Estimated by a model fitted to DFT

* zinc-blende SiC, first-neighbour pair formed by the P_Si substitutional defect and a single Mo atom replacing Si: ML-HSE06 (remark: shallow levels aren't counted) E_C − ε(+1/0) 0.02 eV
* hexagonal La2O3, C_La-K_i pair: ML-predicted HSE06 (remark: shallow levels aren't counted) depth of the +3/+2 level below the CBM 4.73 eV
* β-Ga2O3 (space group C2/m), Al on Ga's site next to interstitial Cr: ML-HSE06 (remark: shallow levels aren't counted) CBM-referenced depth of ε(+2/+1) 1.4 eV
* wurtzite AlN (space group P63mc), interstitial K atom and the Sn_Al substitutional defect side by side: ML-estimated HSE06 (remark: shallow levels aren't counted) +2/0 level below the conduction band minimum 1.84 eV
* α-Al2O3 (space group R-3c), Nb_Al-O_i pair: estimated HSE06 (remark: shallow levels aren't counted) energy of the -1/-2 transition below the conduction band bottom 1.95 eV
* α-quartz SiO2, P_O-H_i pair: ML-HSE06 (remark: shallow levels aren't counted) depth of the 0/-2 level below the CBM 0.79 eV
* hafnon, HfSiO4, first-neighbour pair formed by one Ti atom in place of a host Si atom and substitutional Fe on the Si site: ML-estimated HSE06 (remark: shallow levels aren't counted) energy of the +2/+1 transition below the conduction band bottom 6.73 eV
* bixbyite Y2O3, interstitial Ni beside an extra, interstitial K atom: ML-estimated HSE06 (remark: shallow levels aren't counted) depth of the +2/+1 level below the CBM 2.81 eV
* silicon, substitutional Ag on the Si sublattice next to a Pd atom occupying a Si site: ML-HSE06 (remark: shallow levels aren't counted) 0/-1 thermodynamic level below the CBM 0.52 eV
* polar orthorhombic HfO2, Ni at an interstitial site in the first coordination shell of an extra Co atom between lattice sites: surrogate HSE06 (remark: shallow levels aren't counted) transition level below conduction band (+4/+3) 4.14 eV
* rock-salt MgO, Sc on the Mg sublattice with one Y atom in place of a host Mg atom as its nearest neighbour: ML-predicted HSE06 (remark: shallow levels aren't counted) charge transition level (+2/+1) below the conduction band minimum 0.91 eV
* rhombohedral LaAlO3, Mo_Al substitutional defect with Lu occupying one La site as its nearest neighbour: ML-estimated HSE06 (remark: shallow levels aren't counted) E_C − ε(+2/+1) 2.4 eV
* rutile TiO2, single Hf atom replacing Ti and the O monovacancy on neighbouring sites: surrogate HSE06 (remark: shallow levels aren't counted) +2/+1 level below the conduction band minimum 0.27 eV
* Hf0.5Zr0.5O2 in hafnia's polar orthorhombic form, with Hf and Zr in alternate (001) planes, complex of an extra H atom between lattice sites and one Zr atom in an interstitial position at nearest-neighbour separation: surrogate HSE06 (remark: shallow levels aren't counted) transition level below conduction band (+1/0) 1.09 eV
* h-BN, Cl in place of one N atom beside C on the B site: ML-estimated HSE06 (remark: shallow levels aren't counted) +2/+1 level below the conduction band minimum 4.18 eV
* crystalline InGaZnO4, with Ga and Zn ordered in rows, Na at a site normally held by Zn next to a vacancy left by a missing Ga atom: ML-predicted HSE06 (remark: shallow levels aren't counted) charge transition level (+1/0) below the conduction band minimum 2.41 eV
* wurtzite GaN, Hf on Ga's site next to interstitial Ni: ML-estimated HSE06 (remark: shallow levels aren't counted) distance of the +2/+1 level below the conduction band 1.94 eV